Estimates from a network trained on simulations (not simulated directly)

ML-r2SCAN+rVV10 run on PtO₂(110) grown on SrP(101̄0), coincidence cell 2 (remark: this method failed a lab check) finished: work of separation = 3.17 J/m²
ML-r2SCAN+rVV10 run on TlSb₃F₁₈ (P3̄) (remark: without LO-TO splitting) finished: top optical phonon = 714 cm-1
ML-r²SCAN run on BeSrO₂ (P1) finished: mean electron mass = 0.53 m_e
ML-r2SCAN+rVV10 run on P₁₂F₁₇Cl₃B₂Pd (P1̄) finished: energy of formation = -1.88 eV/atom
ML-r²SCAN run on GdRe4Si2 (Pnnm) finished: energy of formation = -0.50 eV/atom
ML-r²SCAN run on (010)-oriented Ga₂CdGeN₄ surface (Pmn2₁) finished: ionization energy = 5.39 eV
ML-r²SCAN run on La2Pd3AuSn2 (P3m1) finished: plasma frequency = 4.44 eV
ML-r2SCAN+rVV10 run on NaH₂AsO₂ (I422) finished: mean electron mass = 0.93 m_e